Estimated by a model fitted to DFT

We ran ML-HSE on Ta on Be's site next to interstitial H in wurtzite BeO (P63mc) and found that its association energy (positive = bound) for Ta_{Be}^{•} + H_{i}′ → (Ta_{Be}-H_{i})^{×} is 2.14 eV.

We ran ML-predicted HSE on Ti on Ge's site next to Y on Ge's site in α-quartz GeO2 (P3121) and found that its association energy (positive = bound) for Ti_{Ge}^{×} + Y_{Ge}′ → (Ti_{Ge}-Y_{Ge})′ is 0.14 eV.

We ran estimated HSE on the Si_{Al}-P_{N} associate in wurtzite aluminium nitride (P63mc, no. 186) and found that its association energy (positive = bound) for E_F = E_v + E_g/2 is 0.32 eV.

We ran surrogate HSE on the Cu_{i}-Al_{Zn} associate in wurtzite zinc monoxide (P63mc, no. 186) and found that its association energy (positive = bound) for Al_{Zn}^{•} + Cu_{i}^{••} → (Al_{Zn}-Cu_{i})^{•••} is -1.14 eV.

When the Mn_{i}-Te_{Si} associate in diamond cubic elemental silicon (Fd-3m, no. 227) is calculated with estimated HSE, the association energy (positive = bound) for Te_{Si}^{•} + Mn_{i}^{•} → (Te_{Si}-Mn_{i})^{••} is 0.26 eV.

When the Se_{C}-S_{C} associate in 4H-carborundum is calculated with estimated HSE, the association energy (positive = bound) for neutral defects is 0.22 eV.

We ran ML-predicted HSE on the Y_{Si}-P_{O} associate in sinoite (disilicon dinitride oxide) and found that its association energy (positive = bound) for P_{O}^{••} + Y_{Si}^{•} → (P_{O}-Y_{Si})^{•••} is 3.82 eV.

We ran surrogate HSE on the N_{i}-V_{S} associate in 2H-molybdenum(IV) sulfide (P63/mmc, no. 194) and found that its association energy (positive = bound) for n-type limit, E_F = E_c is 1.68 eV.